ordered AlSb0.125As0.875 in F-43m, #216 by ML-GW (G₀W₀@r2SCAN) -> predicted band gap 1.96 eV
Sr4HfSiO8 in Cmmm, #65 by ML-hybrid DFT (HSE06) -> predicted band gap 5.37 eV
Mg7VO8 in Pmmm, #47 by ML-hybrid DFT (HSE06) -> predicted band gap 3.19 eV
CuRa4O8 in P2_1/c, #14 by ML-hybrid DFT (HSE06) -> predicted band gap 1.46 eV
Li8Ge2OSe7 in Pm, #6 by ML-hybrid DFT (HSE06) -> predicted band gap 2.81 eV
BaAsPdO5 in C2/m, #12 by ML-hybrid DFT (HSE06) -> predicted band gap 1.56 eV
Ti4VB2S2 in P-6m2 by ML-hybrid DFT (HSE06) -> predicted band gap 0.00 eV
Sr2CaSnS4 in P2/m, #10 by ML-hybrid DFT (HSE06) -> predicted band gap 2.42 eV
RaIF in P4/nmm, #129 by ML-hybrid DFT (HSE06) -> predicted band gap 5.15 eV
K2NaCu2Cl6 in C2/m, #12 by ML-hybrid DFT (HSE06) -> predicted band gap 0.00 eV
cobaltous sulfide (CoS) in Fddd, #70 by ML-hybrid DFT (HSE06) -> predicted band gap 0.43 eV
FrAc2SbTe2 in P63/mmc by ML-hybrid DFT (HSE06) -> predicted band gap 1.26 eV